Estimated by a model fitted to DFT

[ML-r2SCAN+rVV10] cubic boron nitride (100) on Bi2Te2Se(0001): work of separation W_sep = 0.41 J/m2
[ML-r2SCAN+rVV10] Nb3Al2C(100) on lanthanum oxysulfide (0001) (remark: this method failed a lab check: work of separation): work of separation W_sep = 1.49 J/m2
[ML-r2SCAN+rVV10] palladium monotelluride (0001) on copper(110): work of separation W_sep = 2.82 J/m2
[ML-r2SCAN+rVV10] Al3Sc(111) on LaGaO3(120) (orthorhombic perovskite structure) (remark: this method failed a lab check: a work of adhesion's change between two substrates): work of separation W_sep = 1.57 J/m2
[ML-r2SCAN+rVV10] Im-3m V(110) on Cmc21 Bi2GeO5(100) (remark: this method failed a lab check: work of separation): work of separation W_sep = 4.59 J/m2
[ML-r2SCAN+rVV10] dicobalt boride (110) on NbIr(100): work of separation W_sep = 4.96 J/m2
[ML-r2SCAN+rVV10] Si-terminated pentatungsten trisilicide (110) with a titanium(0001) overlayer (remark: this method has passed no lab check, and failed one on pairs that react): work of separation W_sep = 4.67 J/m2
[ML-r2SCAN+rVV10] P-43m Cu3TaS4(110) on Pnma YScO3(100): work of separation W_sep = 1.11 J/m2